Estimates, from a fitted model

# ML-estimated formation enthalpy [eV/atom]; ML-estimated atomic volume [Å³ per atom]; ML-estimated Young's modulus [GPa]; ML-estimated bulk modulus [GPa]; ML-estimated thermal conductivity [W m⁻¹ K⁻¹]
Pr5Sn3 | -0.79 31 79 53 1.6
Co2Ti3O8 | -2.7 10.8 194 170 3.3
Y8Cr3Ru2O25 | -2.9 12.6 143 139 2.7
RbBrF4 | -1.7 18.9 18.2 14.8 0.71
Na6Mn3ICl13 | -1.7 25 26.0 23.1 0.8
BiCdPd5 | -0.32 16.8 123 137 41
AuRhO3 | -0.53 11.5 167 182 13
KP3 | -0.31 27 22.3 14.5 2.6
KRe2O4 | -1.6 13.4 141 121 4.1
Ca0.69Sm1.31CoO4 | -2.9 12.1 180 149 2.3
GaNb3O9 | -2.7 11.7 190 173 2.1
Rb6Ge10O23 | -2.1 14.3 113 86 3.0
In2SiS4F2 | -1.4 21 43.9 30.8 1.5
Rb2NaGaBr6 | -1.7 32 20.5 16.1 0.53
Hf2O | -1.9 15.2 255 188 23
K3TbPb6Br18 | -1.3 32 19.9 16.9 0.30